HfW₂/Si(111) Schottky junction, with Be segregated at the interface by ML-r2SCAN => interfacial energy per unit area (γ_int) 0.35 J/m2
Ni₂P/In₂AsP(001) Schottky junction by ML-r2SCAN => interfacial energy per unit area (γ_int) 0.88 J/m2
Ca5Ag3 on Si(111) by ML-r2SCAN => interfacial energy per unit area (γ_int) -0.02 J/m2
RhIn/Si(111) Schottky junction by ML-r2SCAN => interfacial energy per unit area (γ_int) -0.11 J/m2
PtSi/diamond(111) Schottky junction by ML-r2SCAN => interfacial energy per unit area (γ_int) 3.20 J/m2
V₃B₂/O-terminated diamond(100) Schottky junction by ML-r2SCAN => interfacial energy per unit area (γ_int) -3.39 J/m2
La₂Sn₅/diamond(111) Schottky junction by ML-r2SCAN => interfacial energy per unit area (γ_int) 3.18 J/m2
Ru2B3 on ZnTe(001) by ML-r2SCAN => interfacial energy per unit area (γ_int) 1.38 J/m2
TiPt₃/InP(100) Schottky junction by ML-r2SCAN => interfacial energy per unit area (γ_int) 0.67 J/m2
CoGa/CdZnTe₂(001) Schottky junction by ML-r2SCAN => interfacial energy per unit area (γ_int) 0.84 J/m2
FeB₄/c-BN(001) Schottky junction by ML-r2SCAN => interfacial energy per unit area (γ_int) 4.08 J/m2
GdSi2 on BP(110) by ML-r2SCAN => interfacial energy per unit area (γ_int) 0.72 J/m2
WIr/H-terminated diamond(100) Schottky junction by ML-r2SCAN => interfacial energy per unit area (γ_int) 3.20 J/m2
Cd/BP(110) Schottky junction by ML-r2SCAN => interfacial energy per unit area (γ_int) 1.59 J/m2
PdGe/GaP(100) Schottky junction by ML-r2SCAN => interfacial energy per unit area (γ_int) 0.96 J/m2
YIn3 on N-terminated diamond(001) by ML-r2SCAN => interfacial energy per unit area (γ_int) 2.39 J/m2
Mo2C on O-terminated diamond(001) by ML-r2SCAN => interfacial energy per unit area (γ_int) -0.74 J/m2
Ag₃Sn/GaAs(100) Schottky junction by ML-r2SCAN => interfacial energy per unit area (γ_int) 0.70 J/m2
Y₅Ge₃/CdZnTe₂(001) Schottky junction by ML-r2SCAN => interfacial energy per unit area (γ_int) -0.73 J/m2
Sc₃FeC₄/CdZnTe₂(110) Schottky junction by ML-r2SCAN => interfacial energy per unit area (γ_int) -0.02 J/m2
Pd₃Pb/Si(110) Schottky junction by ML-r2SCAN => interfacial energy per unit area (γ_int) -0.68 J/m2
WIr/InAlAs₂(110) Schottky junction by ML-r2SCAN => interfacial energy per unit area (γ_int) 1.23 J/m2
PdCu₃/GaN(101̄0) Schottky junction by ML-r2SCAN => interfacial energy per unit area (γ_int) 1.73 J/m2
PtGe on AlGaAs2(001) by ML-r2SCAN => interfacial energy per unit area (γ_int) 0.65 J/m2
HfRh/InGaP₂(001) Schottky junction by ML-r2SCAN => interfacial energy per unit area (γ_int) 0.14 J/m2
PdSn/GaP(100) Schottky junction by ML-r2SCAN => interfacial energy per unit area (γ_int) 1.00 J/m2
ScPd/H-terminated diamond(111) Schottky junction by ML-r2SCAN => interfacial energy per unit area (γ_int) 0.22 J/m2
TiNi₂Ga/GaN(0001) Schottky junction by ML-r2SCAN => interfacial energy per unit area (γ_int) 1.38 J/m2
PdH on Si(111) by ML-r2SCAN => interfacial energy per unit area (γ_int) -1.09 J/m2
MnCoSi/AlGaN₂(0001̄) Schottky junction by ML-r2SCAN => interfacial energy per unit area (γ_int) 3.17 J/m2
Al/InGaAs₂(001) Schottky junction by ML-r2SCAN => interfacial energy per unit area (γ_int) 0.58 J/m2
TiC/Si(111) Schottky junction by ML-r2SCAN => interfacial energy per unit area (γ_int) 0.82 J/m2